formula & space group & functional & birefringence value (Δn) at λ = 589 nm \\
\hline
Ca2 N8 Si5 & Cc, No. 9 & ML-r2SCAN shifted to the HSE06 gap & 0.0194 \\
KSbP2S6 & P21 & ML-r2SCAN shifted to the HSE06 gap & 0.186 \\
Cr4 Ge4 O13 & P-1, No. 2 & ML-r2SCAN+U shifted to the HSE06 gap & 0.077 \\
Dy9 F11 S8 & P63/mmc, No. 194 & ML-r2SCAN+rVV10 shifted to the HSE06 gap & 0.080 \\
Co1 Ni2 O8 P2 & P21/c, No. 14 & ML-r2SCAN+U shifted to the HSE06 gap & 0.032 \\
As1 Cl1 H16 N2 S4 W10 & P-1, No. 2 & ML-r2SCAN+rVV10 shifted to the HSE06 gap & 0.47 \\
Ba2 Rb2 S3 & C2/c, No. 15 & ML-r2SCAN+rVV10 shifted to the HSE06 gap & 0.038 \\
Mn1 Na2 O4 Tl1 & P2/m, No. 10 & ML-r2SCAN shifted to the HSE06 gap & 0.32 \\
Hf2 Na4 S9 Sc2 & C2, No. 5 & ML-r2SCAN shifted to the HSE06 gap & 0.242 \\
Tl2BiBSbS6 & C2/m & ML-r2SCAN shifted to the HSE06 gap with spin–orbit coupling & 0.61 \\
Cl8 Cs4 H2 N6 Pd1 Rb2 & C2/m, No. 12 & ML-r2SCAN+rVV10 shifted to the HSE06 gap & 0.146 \\
Bi1 Co1 O4 & I41md, No. 109 & ML-r2SCAN+U shifted to the HSE06 gap & 0.35 \\
Bi4 Hf3 Rh4 & I-42m, No. 121 & ML-r2SCAN shifted to the HSE06 gap & 0.188 \\
SrCuGaP2 & C2/m & ML-r2SCAN shifted to the HSE06 gap & 0.52 \\
Ba1 Co2 Se3 & Cmcm, No. 63 & ML-r2SCAN shifted to the HSE06 gap & 0.62 \\
K2 Li1 O9 Sb3 & C2/c, No. 15 & ML-r2SCAN shifted to the HSE06 gap & 0.027 \\
Cs6Te2O9 & C2/c & ML-r2SCAN shifted to the HSE06 gap & 0.0250 \\
Au1 Ba2 P1 & R-3m, No. 166 & ML-r2SCAN+rVV10 shifted to the HSE06 gap & 0.26 \\
C8H4Br2O2 & C2/c, No. 15 & ML-r2SCAN+rVV10 shifted to the HSE06 gap & 0.39 \\
PtOS & R-3m & ML-r2SCAN+rVV10 shifted to the HSE06 gap & 0.66 \\
BaAg2SnSeO3 & C2/m & ML-r2SCAN+rVV10 shifted to the HSE06 gap & 0.194 \\
Cs1 H5 O8 Ta2 & P-1, No. 2 & ML-r2SCAN shifted to the HSE06 gap & 0.068 \\
Cu1 I1 P4 S3 & Cmce, No. 64 & ML-r2SCAN+rVV10 shifted to the HSE06 gap & 0.27 \\
H2 Hf2 S2 Se1 & R-3m, No. 166 & ML-r2SCAN+rVV10 shifted to the HSE06 gap & 0.35 \\